Neural-network predictions for materials that may not exist.

Within ML-r2SCAN+U and HSE06, RbBa2ReO6 (P21/c) is found to have an electronic permittivity of 3.85.
Within ML-r2SCAN+rVV10, BiAsO3 (Pc) is found to have a mean linear thermal expansion at 300 K of 11.9 ppm/K.
Within ML-r2SCAN+rVV10 with HSE06 band edges, BaF2(110) covered by Nb(100) (remark: this method failed a lab check) is found to have an electron barrier of 1.74 eV.
Within ML-r2SCAN+rVV10, the ML PdS2/Cu(111) interface is found to have a unrelaxed work of separation of 1.29 J/m².
N_S in CdIn4As4S (R3m) was studied in ML-r2SCAN+rVV10 with HSE06 band edges (remark: further charges may be stable), where its transition level above valence band (0/-1) equals 0.02 eV.
IrPd2Al4 (I4/mmm) was studied in ML-DFT (r2SCAN), where its predicted band gap equals 0.00 eV.
Within ML-DFT (r2SCAN), La7Au3B16 (R-3m) is found to have a predicted band gap of 0.00 eV.
monolayer MoSSe (S side down) on Mo(110) was studied in ML-r2SCAN+rVV10, where its unrelaxed work of separation equals 1.95 J/m².
Within ML-r2SCAN+rVV10, the (10-17) surface of GaAlSi2Se2 (R-3m) is found to have an ionization energy of 5.30 eV.
A (201)-oriented surface of ErMn2O5 (Pbam) was studied in ML-DFT (r2SCAN), where its surface energy equals 1.35 J/m2.
ordered AgIn0.5Al0.5Se2 (I-4) was studied in ML-r2SCAN+rVV10, where its bulk modulus equals 57 GPa.
Zr2O(PO4)2 (P-1) was studied in ML-DFT (r2SCAN), where its mean electron mass equals 5.3 m_e.
Within ML-r2SCAN+rVV10 with HSE06 band edges, the ML GaTe/Pb(100) interface (remark: this method failed a lab check) is found to have an electron barrier of 0.49 eV.
Within ML-r2SCAN+rVV10 with HSE06 band edges, a K2HgO2(001)/Cu2CdGeTe4(001) junction is found to have a valence offset (film less substrate) of -1.23 eV.
Within ML-r2SCAN with HSE06 band edges, Zr3Si2 on InGaAs2(110) (remark: this method failed a lab check) is found to have an electron barrier of -0.11 eV.
AsSc16W15C48 (P1) was studied in ML-DFT (r2SCAN), where its predicted band gap equals 0.00 eV.
a W/AlGaN2(10-10) Schottky junction was studied in ML-r2SCAN with HSE06 band edges (remark: this method failed a lab check), where its electron barrier equals 1.73 eV.
Within ML-DFT (r2SCAN), ScAl2Ge (Fm-3m) is found to have a phonon-limited resistivity at 300 K of 14.1 μΩ cm.
Within ML-r2SCAN+rVV10, amorphous Pd68Nb19Ge13 oxide (remark: a learned potential made the glass) is found to have a formation energy of -1.53 eV/atom.
Within ML-DFT (r2SCAN), CaRh6Ge3Sb (P-6m2) is found to have a shear modulus of 77 GPa.
Within ML-DFT (r2SCAN), LiBa2ReO6 (Fm-3m) is found to have a bulk modulus of 92 GPa.
Within ML-DFT (r2SCAN), ScZr2InC (P4/mmm) is found to have a shear modulus of 92 GPa.
Within ML-r2SCAN+rVV10, a (001)-oriented surface of Ga2CoTe8Pt2 (C2/m) is found to have a surface energy of 0.32 J/m2.
Within ML-hybrid DFT (HSE06), amorphous Sb oxynitride with 32% N (remark: a learned potential made the glass) is found to have a predicted gap with tail states of 2.53 eV.